Estimates for ideal, clean interfaces

| Formula | Theory | Remark | Work of separation [J/m²] |
|---|---|---|---|
| Pm-3m NiAl(110) on R-3m RbLaO2(10-14) | ML-estimated r2SCAN+rVV10 | this method failed a lab check: work of separation | 1.03 |
| rhombohedral LaAlO₃(11-20)/GdAlO₃(100) interface | ML-estimated r2SCAN+rVV10 | - | 3.82 |
| Li(110)/SrF₂(111) interface | ML-estimated r2SCAN+rVV10 | this method failed a lab check: work of separation | 0.52 |
| Fm-3m SrF2(110) on R-3m CuAlO2(01-12) | ML-estimated r2SCAN+rVV10 | - | 0.99 |
| Tc(10-11)/SnO₂(100) interface | ML-estimated r2SCAN+rVV10 | this method failed a lab check: work of separation | 3.06 |
| HfH₂(101)/Ho₂O₂Se(0001) interface | ML-estimated r2SCAN+rVV10 | this method failed a lab check: work of separation | 1.42 |
| Mo(100)/NiGe(101) interface | ML-estimated r2SCAN+rVV10 | - | 4.27 |
| Fd-3m YNi2(111) on Fm-3m ZrB12(111) | ML-estimated r2SCAN+rVV10 | - | 5.6 |
| NiB(010)/Sn(100) interface | ML-estimated r2SCAN+rVV10 | - | 1.71 |
| NbRh₃(110)/CaGeN₂(110) interface | ML-estimated r2SCAN+rVV10 | this method failed a lab check: work of separation | 3.03 |
| Pd₃Te₂(010)/FeSn(10-10) interface | ML-estimated r2SCAN+rVV10 | - | 1.93 |
| ZrTe₂(0001)/Nb₅Se₄(110) interface | ML-estimated r2SCAN+rVV10 | - | 0.51 |
| Ga(010)/ZnF₂(100) | ML-estimated r2SCAN+rVV10 | this method has passed no lab check, and failed one on pairs that react | 1.05 |
| Y₂C₃(110)/SiO₂(100) [P4₁2₁2] interface | ML-estimated r2SCAN+rVV10 | this method failed a lab check: work of separation | 3.27 |
| Sb₂TeSe₂(0001)/ScTaO₄(010) interface | ML-estimated r2SCAN+rVV10 | - | 0.34 |
| MgAu(100)/cubic ZrO₂(111) interface | ML-estimated r2SCAN+rVV10 | this method failed a lab check: work of separation | 1.44 |